For comparison, Co1 Cs2 F5 has an ML-estimated elastic constant C11 of 53 GPa.